ML estimates (not first-principles results):

ML-r²SCAN with spin–orbit coupling run on Ag7Hg7Te7AsBr7Cl5 (P2_12_12_1) finished: coefficient α of the SOC-induced valence-band spin splitting = 0.175 eV Å
ML-r²SCAN with spin–orbit coupling run on RuCu(PO4)2 (P1) finished: coefficient α of the SOC-induced valence-band spin splitting = 0.081 eV Å
ML-r²SCAN with spin–orbit coupling run on strontium aluminum chloride SrAlCl5 (Immm) finished: coefficient α of the SOC-induced valence-band spin splitting = 0.000 eV Å
ML-r²SCAN with spin–orbit coupling run on strontium yttrium tantalum oxide Sr2YTaO6 (I4/m) finished: coefficient α of the SOC-induced valence-band spin splitting = 0.000 eV Å
ML-r²SCAN with spin–orbit coupling run on RaSi6N8 (Imm2) finished: coefficient α of the SOC-induced valence-band spin splitting = 0.080 eV Å
ML-r²SCAN with spin–orbit coupling run on intermetallic RbBaCdBi (F-43m) finished: coefficient α of the SOC-induced valence-band spin splitting = 0.678 eV Å
ML-r²SCAN with spin–orbit coupling run on sodium scandium chloride NaScCl4 (C2/c) finished: coefficient α of the SOC-induced valence-band spin splitting = 0.000 eV Å
ML-r²SCAN with spin–orbit coupling run on Tl2Cu2TiS4 (P42/mcm) finished: coefficient α of the SOC-induced valence-band spin splitting = 0.000 eV Å
ML-r²SCAN with spin–orbit coupling run on rubidium calcium fluoride Rb3Ca2F7 (I4/mmm) finished: coefficient α of the SOC-induced valence-band spin splitting = 0.000 eV Å
ML-r²SCAN with spin–orbit coupling run on C20H28N6O6S2 (P-1) finished: coefficient α of the SOC-induced valence-band spin splitting = 0.000 eV Å
ML-r²SCAN with spin–orbit coupling run on Sb2O3(SO3)2 (P4/mnc) finished: coefficient α of the SOC-induced valence-band spin splitting = 0.000 eV Å
ML-r²SCAN with spin–orbit coupling run on Cd5TeSe4 (P3m1) finished: coefficient α of the SOC-induced valence-band spin splitting = 0.108 eV Å